Machine-learning estimates, not calculations

crystal	theory	remark	interfacial work of separation [J/m^2]
Zn3Mo2O9(001) covered by A15 W(110)	ML-predicted r²SCAN+rVV10	this method failed a lab check: work of separation	2.6
I4/mmm TiAl3(001) on Fm-3m ScB12(100)	ML-predicted r²SCAN+rVV10	-	4.5
monoclinic ZrO2(110) covered by RbLaO2(0001)	ML-predicted r²SCAN+rVV10	-	0.2
HfS3(001) covered by In2O3(110)	ML-predicted r²SCAN+rVV10	-	0.5